FeMn<sub>2</sub>Ge<sub>3</sub> (space group Cmmm), Mn diffusion via vacancies, path: the easiest | ML-r²SCAN on a learned potential's paths | migration barrier: 1.41 eV